Properties predicted by machine learning for materials that may not exist:

compound	theory	remark	electron barrier height [eV]
ScAg/β-Ga2O3 (-201) Schottky junction	ML-r²SCAN with HSE06 band edges	this method failed a lab check	-0.27
YHf on 4H-SiC(000-1)	ML-r²SCAN with HSE06 band edges	this method failed a lab check	1.80
VPt3/gallium antimonide (110) Schottky junction	ML-r²SCAN with HSE06 band edges	this method failed a lab check	0.39
ZrCu5 on Ge(110)	ML-r²SCAN with HSE06 band edges	this method failed a lab check	0.43
TaRh3/InGaP2 (001) Schottky junction	ML-r²SCAN with HSE06 band edges	this method failed a lab check	0.80
Cu2As/boron arsenide (001) Schottky junction	ML-r²SCAN with HSE06 band edges	this method failed a lab check	1.32
MoNi3/gallium nitride (10-10) Schottky junction	ML-r²SCAN with HSE06 band edges	this method failed a lab check	1.06
magnesium diboride/zinc oxide (10-10) Schottky junction	ML-r²SCAN with HSE06 band edges	this method failed a lab check	-0.14
TaIr3/SiGe (110) Schottky junction	ML-r²SCAN with HSE06 band edges	this method failed a lab check	0.72
YIr/beryllium telluride (110) Schottky junction	ML-r²SCAN with HSE06 band edges	this method failed a lab check	1.37
TiIr/cadmium sulfide (000-1) Schottky junction	ML-r²SCAN with HSE06 band edges	this method failed a lab check	0.42
tantalum trialuminide/H-terminated diamond (100) Schottky junction	ML-r²SCAN with HSE06 band edges	this method failed a lab check	4.86